monoclinic NaLiGe4O9 in P21, monoclinic, O vacancy defect
functional: ML-r2SCAN with HSE06 band edges
remark: further charges may be stable
donor level (0/+1) above Ev: 2.48 eV

YBi2O4I in P4/mmm, Pb on Bi's site
functional: ML-DD-RSH-CAM
remark: further charges may be stable
donor level (0/+1) above Ev: 0.22 eV

beta-LiAlSiO4 in P6422, hexagonal, O vacancy defect
functional: ML-r2SCAN with HSE06 band edges
remark: further charges may be stable
donor level (0/+1) above Ev: 2.75 eV

rhombohedral CuSbS3 in R-3, rhombohedral, substitutional Mg on the Cu site
functional: ML-HSE
remark: further charges may be stable
donor level (0/+1) above Ev: 0.82 eV

Rb2LiAlP2 in Ibam, Al vacancy
functional: ML-r2SCAN+rVV10 with HSE06 band edges
remark: further charges may be stable
donor level (0/+1) above Ev: 0.89 eV

monoclinic YNbO4 (yttrium niobate) in C2/c, monoclinic, substitutional W on the Nb site
functional: ML-r2SCAN with HSE06 band edges
remark: further charges may be stable
donor level (0/+1) above Ev: 3.95 eV

trigonal Mg2TeSe in P3m1, trigonal, substitutional P on the Se site
functional: ML-r2SCAN+rVV10 with HSE06 band edges
remark: further charges may be stable
donor level (0/+1) above Ev: 0.31 eV

tetragonal LaTaO4 (lanthanum tantalate) in I41/a, tetragonal, substitutional F on the O site
functional: ML-HSE
remark: further charges may be stable
donor level (0/+1) above Ev: 4.91 eV

tetragonal HfGeO4 (hafnium germanate) in I41/a, tetragonal, substitutional Nb on the Hf site
functional: ML-HSE
remark: further charges may be stable
donor level (0/+1) above Ev: 3.32 eV

orthorhombic YAlSnO5 in Pbam, orthorhombic, substitutional W on the Sn site
functional: ML-r2SCAN with HSE06 band edges
remark: further charges may be stable
donor level (0/+1) above Ev: 3.91 eV

Ni2Tl2O7 in Fd-3m, N on O's site
functional: ML-HSE
remark: further charges may be stable
donor level (0/+1) above Ev: 0.94 eV

tetragonal MgHg2CdTe4 in I-42m, tetragonal, substitutional La on the Hg site
functional: ML-HSE
remark: further charges may be stable
donor level (0/+1) above Ev: 1.14 eV